Crystal & Method & Remark & Work of separation [J/m²] \\
\hline
ScAl$_{3}$N$_{4}$ (010) (Cm) [wurtzite (11-20)] with a SrPd$_{2}$ (111) (Fd$\bar{3}$m) overlayer & ML-r2SCAN+rVV10 & this method failed a lab check & 1.48 \\
ditungsten carbide (101) (Pbcn) with an Y$_{2}$BiO$_{2}$ (101) (I4/mmm) overlayer & ML-r2SCAN+rVV10 & this method failed a lab check & 2.40 \\
Ba$_{2}$OTe (001) (P4/nmm) with a cobalt disilicide (111) (Fm$\bar{3}$m) overlayer & ML-r2SCAN+rVV10 & this method failed a lab check & 0.61 \\
Pnma BaCu2Se2(001) on I4/mcm Ba3SiO5(112), fit 2 & ML-r2SCAN+rVV10 & this method failed a lab check & 1.12 \\
tungsten trioxide (001) (P4/nmm) with a magnesium oxide (100) (Fm$\bar{3}$m) overlayer & ML-r2SCAN+rVV10 & this method failed a lab check & 0.36 \\
Ni$_{3}$Sn$_{4}$ (20$\bar{1}$) (C2/m) with a PtSn$_{2}$ (110) (Fm$\bar{3}$m) overlayer & ML-r2SCAN+rVV10 & this method failed a lab check & 1.69 \\
tantalum pentoxide (100) (C2/c) with an yttrium phosphate (100) (I4$_{1}$/amd) overlayer & ML-r2SCAN+rVV10 & this method failed a lab check & 1.17 \\
potassium iodide (100) (Fm$\bar{3}$m) with a zinc gallate (110) (Fd$\bar{3}$m) overlayer & ML-r2SCAN+rVV10 & this method failed a lab check & 0.51 \\